Estimates, from a fitted model

For each compound: ML-estimated highest phonon frequency [cm-1]; ML-estimated heat conductivity [W/(m K)]
Cu1.6Ag0.4SnCl6 (space group Fm-3m) = 319 0.75
rhombohedral BaO6Si2Zn (space group #148) = 1066 2.12
O5SeTi = 1015 3.21
Mg1.6Fe0.4SiO4 = 992 3.56
CdNaSb = 163 1.12
Ca3ZnTe4O12 = 760 1.26
K4NiO10 = 895 1.59
V0.36Nb1.64SC = 639 16.9
Sr2NdPO6 = 943 1.78
CdMg2O6Se = 830 3.14
Cd9Cs3Sb7 = 143 0.72
cubic B0.1176Al0.0024Ga0.38In0.5As (space group #216) = 516 3.83
rhombohedral CoF6Ga (space group #148) = 637 4.20
Tb2Cd3Te3Ir3O21 = 773 2.62
LaY3Se6 = 231 1.18
cubic K2LiSc0.97Cr0.03F6 (space group #225) = 536 2.42
CrGa3Nd4O12 = 722 2.72
PtSi3Sr2 = 424 12.3
Fe2O7Ti2 = 748 5.8
BaCu3O9Ta2 = 828 2.16
orthorhombic Sr4TiRu0.7W0.3O8 (space group #65) = 762 1.80
monoclinic BNa (space group #15) = 967 21.7
Dy2Ir2Se7 = 229 2.39
Al0.05Sn0.95S = 316 1.15